crystal, functional, free energy of segregation to grain boundaries [eV]
P in the Al matrix (T = 750 K), ML-r²SCAN, -0.57
Zn in Ni at 550 K, ML-r²SCAN, -0.17
Bi in the Cu matrix (T = 400 K), ML-r²SCAN, -1.05
K in Rh at 850 K, ML-r²SCAN, -1.69
La in the Ti matrix (T = 650 K), ML-r²SCAN, -0.43
S in the Ta matrix (T = 500 K), ML-r²SCAN, -2.33
Li in the Al matrix (T = 900 K), ML-r²SCAN, -0.20
Mn in the Mo matrix (T = 900 K), ML-r²SCAN, -0.37
Pb in Au at 750 K, ML-r²SCAN, -0.45
As in the Cu matrix (T = 750 K), ML-r²SCAN, -0.59
Li in the Cu matrix (T = 750 K), ML-r²SCAN, -0.23
Hg in Al at 850 K, ML-r²SCAN, -0.42